compound	symmetry	theory	result
Ca₃Ta₂Cr₁₁B₁₂O₄₆	Cm, monoclinic	ML-r²SCAN+U	magnetisation 0.344 T
RbAs₄F₁₃	I4̄, tetragonal	ML-hybrid DFT (HSE06)	refractive index 1.476
Ag₈TiS₆	Pna2₁, orthorhombic	ML-DFT (r2SCAN)	cohesive energy 3.45 eV/atom
LaMgPdGe₂	I4̄m2, tetragonal	ML-DFT (r2SCAN)	states at Fermi level with spin-orbit coupling 0.264 per eV per atom